BaCu2GeS4 [P3121] by ML-r²SCAN (remark: without LO-TO splitting) => highest phonon wavenumber at q = 0 (without LO–TO splitting) 393 cm⁻¹
CsSr$_2$CuTe$_2$ [R$\bar{3}$, No. 148] by ML-r2SCAN+rVV10 (remark: without LO-TO splitting) => highest phonon wavenumber at q = 0 (without LO–TO splitting) 151 cm⁻¹
K4Mn3In3Ni4F24 [C2/c] by ML-r2SCAN+U (remark: without LO-TO splitting) => highest phonon wavenumber at q = 0 (without LO–TO splitting) 530 cm⁻¹
LiU$_3$Ag$_4$S$_{10}$ [Pnma, No. 62] by ML-r2SCAN+rVV10 (remark: without LO-TO splitting) => highest phonon wavenumber at q = 0 (without LO–TO splitting) 388 cm⁻¹